Machine-learning estimates, not calculations

According to ML-predicted r2SCAN+rVV10, Sr$_{2}$Si (001)/Ta$_{3}$N$_{5}$ (001) has an interface separation energy of 1.93 J/m2.
At the ML-predicted r2SCAN+rVV10 level, Fd-3m MgCu2(111) on Pnma NiSi(001) shows an interface separation energy of 2.98 J/m2.
According to ML-predicted r2SCAN+rVV10, Ca$_{2}$V$_{2}$O$_{7}$ (100)/CdAs$_{2}$O$_{6}$ (10-10) has an interface separation energy of 0.83 J/m2.
According to ML-predicted r2SCAN+rVV10, Pbam Ru5Si3(110) on Pm-3m RbAu(110) (remark: this method failed a lab check: work of separation) has an interface separation energy of 1.53 J/m2.
At the ML-predicted r2SCAN+rVV10 level, Ni$_{5}$Ge$_{3}$ (110)/ZnO (0001)A (remark: this method failed a lab check: work of separation) shows an interface separation energy of 2.4 J/m2.
According to ML-predicted r2SCAN+rVV10, RuB$_{2}$ (001)/ScAs (100) has an interface separation energy of 2.64 J/m2.
At the ML-predicted r2SCAN+rVV10 level, PtCoO$_{2}$ (0001)/RhF$_{3}$ (10-14) (remark: this method failed a lab check: work of separation) shows an interface separation energy of 3.53 J/m2.
According to ML-predicted r2SCAN+rVV10, Fm-3m Ir2P(110) on R-3c LaAlO3(11-20) (remark: this method failed a lab check: work of separation) has an interface separation energy of 1.58 J/m2.
At the ML-predicted r2SCAN+rVV10 level, Th (111)/ZrCoBi (100) (remark: this method failed a lab check: work of separation) shows an interface separation energy of 2.52 J/m2.
At the ML-predicted r2SCAN+rVV10 level, KTbS$_{2}$ (10-14)/LiF (100) shows an interface separation energy of 0.31 J/m2.
At the ML-predicted r2SCAN+rVV10 level, Fm-3m Co2MnSi(110) on Fm-3m ThGe(100) shows an interface separation energy of 2.79 J/m2.
At the ML-predicted r2SCAN+rVV10 level, Ag (110)/trigonal SiO$_{2}$ (10-11) (remark: this method failed a lab check: work of separation) shows an interface separation energy of 1.41 J/m2.
According to ML-predicted r2SCAN+rVV10, Fm-3m ZrN(100) on Pm-3m RuAl(100) has an interface separation energy of 4.08 J/m2.
At the ML-predicted r2SCAN+rVV10 level, Ta (100)/Mg$_{3}$Sb$_{2}$ (0001) (remark: this method failed a lab check: work of separation) shows an interface separation energy of 2.23 J/m2.
At the ML-predicted r2SCAN+rVV10 level, LaInO$_{3}$ (001)/LaYO$_{3}$ (100) shows an interface separation energy of 2.44 J/m2.
According to ML-predicted r2SCAN+rVV10, Ti$_{3}$InN (110)/FeNi$_{3}$ (110) has an interface separation energy of 4.55 J/m2.
At the ML-predicted r2SCAN+rVV10 level, cubic ZnS (100)/WS$_{2}$ (0001) shows an interface separation energy of 0.31 J/m2.
According to ML-predicted r2SCAN+rVV10, CuAl$_{2}$ (211)/Cd (0001) has an interface separation energy of 1.42 J/m2.
At the ML-predicted r2SCAN+rVV10 level, P-62m Pt2Ge(10-11) on Fm-3m LaBi(100) shows an interface separation energy of 2.04 J/m2.
According to ML-predicted r2SCAN+rVV10, CoPt (001)/PbZrO$_{3}$ (011) (remark: this method failed a lab check: work of separation) has an interface separation energy of 1.57 J/m2.
According to ML-predicted r2SCAN+rVV10, the Mg (0001)–ZrO$_{2}$ (100) (polar orthorhombic hafnia structure) interface (remark: this method failed a lab check: a work of adhesion's change between two substrates) has a work of interfacial separation per unit area of 1 J/m2.
According to ML-predicted r2SCAN+rVV10, ScNbO$_{4}$ (110)/AlF$_{3}$ (01-12) has an interface separation energy of 1.05 J/m2.
At the ML-predicted r2SCAN+rVV10 level, P63/mmc K3Sb(10-10) on P-3m1 SrMg2N2(0001) shows an interface separation energy of 0.38 J/m2.
At the ML-predicted r2SCAN+rVV10 level, CoGe$_{2}$ (110)/In (101) shows an interface separation energy of 1.93 J/m2.